Surrogate-model predictions

compound; functional; work of separation [J/m²]
cubic YZn(111)/cubic Laves phase LuIr2(111) junction; ML-estimated r2SCAN+rVV10; 4.83